Surrogate-model predictions

ML-estimated HSE predicts that a defect pair of an Al-for-Ga substitution and a Na-for-Ga substitution in gallium nitride (remark: shallow levels aren't counted) has a (0/+) charge transition level above the VBM of 0.12 eV.
surrogate HSE predicts that a defect pair of Cl at an interstitial site and F at an interstitial site in 4H-silicon carbide (remark: shallow levels aren't counted) has a (2-/0) charge transition level above the VBM of 2.88 eV.
surrogate r²SCAN predicts that interstitial C diffusion in gallium phosphide (q=-2) has a migration barrier of 1.14 eV.
surrogate HSE predicts that a defect pair of a Be-for-Si substitution and N at an interstitial site in zircon-type hafnium silicate (remark: shallow levels aren't counted) has a (4-/3-) charge transition level above the VBM of 5.8 eV.
ML-HSE predicts that a defect pair of a Cl-for-Te substitution and Cu at an interstitial site in zinc telluride has an association energy for (Cl_{Te}–Cuᵢ)⁰ formed from Cl_{Te}⁻ + Cuᵢ⁺ (positive = bound) of 0.91 eV.
estimated r²SCAN predicts that the Se–vacancy pair moving on the Pt sublattice in platinum has a migration barrier of 0.93 eV.
surrogate HSE gives interstitial Mo diffusion in zinc oxide (q=+2) a migration barrier of 0.98 eV.
ML-predicted HSE gives Si migration by the interstitial mechanism in BAs (F-43m) (zinc-blende, charge +2) a migration barrier of 1.63 eV.
ML-estimated r²SCAN gives the Te–vacancy pair moving on the N sublattice in WC-type tantalum nitride (P-6m2) a migration barrier of 5.29 eV.
ML-HSE gives Be on Si's site next to a vacancy of Si in β-Si3N4 (P63/m) an association energy for (Be_{Si}–V_{Si})⁶⁻ formed from Be_{Si}²⁻ + V_{Si}⁴⁻ (positive = bound) of -2.83 eV.
surrogate HSE gives Cd on Hf's site next to a vacancy of O in HfO2 (Pca21) an association energy for neutral defects (positive = bound) of 7.12 eV.
ML-HSE predicts that a defect pair of a Li-for-Al substitution and a Mn-for-Al substitution in aluminum nitride has an association energy for E_F = E_v + E_g/2 (positive = bound) of -0.16 eV.
surrogate HSE gives a defect pair of a Si-for-In substitution and Na at an interstitial site in CuAu-I ordered InGaAs₂ (P-4m2) (compositionally ordered alloy) an association energy for (Si_{In}–Naᵢ)²⁺ formed from Si_{In}⁺ + Naᵢ⁺ (positive = bound) of -0.4 eV.
surrogate HSE gives a defect pair of a Si-site vacancy and N at an interstitial site in zinc-blende SiGe (F-43m) (compositionally ordered alloy) an association energy for (V_{Si}–Nᵢ)⁻ formed from V_{Si}⁻ + Nᵢ⁰ (positive = bound) of 1.78 eV.
ML-predicted HSE predicts that a defect pair of an Al-for-Si substitution and Li at an interstitial site in α-quartz silica (P3₂21) has an association energy for (Al_{Si}–Liᵢ)⁰ formed from Al_{Si}⁻ + Liᵢ⁺ (positive = bound) of 1.28 eV.
ML-HSE predicts that a defect pair of a Ba-for-Ti substitution and a Te-for-O substitution in anatase titanium dioxide (remark: shallow levels aren't counted) has a (2-/0) charge transition level above the VBM of 2.37 eV.
ML-estimated HSE predicts that a defect pair of a substitutional As atom and N at an interstitial site in carbon (Fd-3m) (remark: shallow levels aren't counted) has a (0/+) charge transition level above the VBM of 1.79 eV.
ML-predicted HSE gives a defect pair of a W-for-Ge substitution and N at an interstitial site in quartz-type germanium dioxide (remark: shallow levels aren't counted) a (-/0) charge transition level above the VBM of 4.22 eV.
ML-estimated HSE gives a defect pair of a substitutional Au atom and Cl at an interstitial site in silicon an association energy for (Au_{Si}–Clᵢ)²⁺ formed from Au_{Si}⁺ + Clᵢ⁺ (positive = bound) of 0.67 eV.
ML-estimated HSE gives a defect pair of a Ta-for-Al substitution and vanadium at an interstitial site in α-alumina an association energy for neutral defects (positive = bound) of 1.89 eV.
surrogate HSE gives a defect pair of an Al-for-Sc substitution and C at an interstitial site in bixbyite scandium oxide (remark: shallow levels aren't counted) a (2-/-) charge transition level above the VBM of 4.13 eV.
ML-HSE gives a defect pair of a Zn-for-W substitution and a Zr-for-W substitution in 2H-tungsten diselenide (P6₃/mmc) an association energy for neutral defects (positive = bound) of 0.65 eV.
estimated HSE predicts that a defect pair of a P-for-Zn substitution and a W-for-Zn substitution in zinc selenide (remark: shallow levels aren't counted) has a (+/2+) charge transition level above the VBM of 1.02 eV.
surrogate HSE gives a defect pair of an As-for-Ce substitution and a C-for-Ce substitution in ceria (CeO₂) (Fm-3m) an association energy for (As_{Ce}–C_{Ce})³⁻ formed from As_{Ce}⁻ + C_{Ce}²⁻ (positive = bound) of 1 eV.
ML-predicted HSE gives a defect pair of a La-for-Hf substitution and a Zr self-interstitial in HZO (Pc) (compositionally ordered alloy) an association energy for (La_{Hf}–Zrᵢ)⁺ formed from La_{Hf}⁻ + Zrᵢ²⁺ (positive = bound) of 0.69 eV.
ML-predicted HSE predicts that a defect pair of a Sc-for-Ca substitution and a Sc-for-Ca substitution in fluorite calcium fluoride has an association energy for E_F = E_v + E_g/2 (positive = bound) of -0.23 eV.
ML-predicted HSE gives a defect pair of a Li-for-B substitution and a N-site vacancy in cubic boron nitride an association energy for (Li_{B}–V_{N})⁻ formed from Li_{B}²⁻ + V_{N}⁺ (positive = bound) of 3.58 eV.
surrogate HSE gives Mo on In's site next to Si on In's site in bixbyite In2O3 (Ia-3) an association energy for n-type limit, E_F = E_c (positive = bound) of -0.07 eV.
ML-predicted HSE predicts that a defect pair of a Zr-for-Si substitution and a Si-site vacancy in disilicon dinitride oxide (Cmc2₁) (remark: shallow levels aren't counted) has a (0/+) charge transition level above the VBM of 1.17 eV.
surrogate r²SCAN predicts that Ag migration by the vacancy mechanism in CoSi2 (Fm-3m) (fluorite-type, on Si's site, paired with a vacancy of Si) has a migration barrier of 1.81 eV.
ML-r²SCAN gives Zr migration by the interstitial mechanism in YOF (R-3m) (rhombohedral, charge +2) a migration barrier of 1.8 eV.
estimated HSE predicts that a defect pair of a C-for-O substitution and a Cd-for-Mg substitution in magnesium oxide (remark: shallow levels aren't counted) has a (4+/6+) charge transition level above the VBM of 0.71 eV.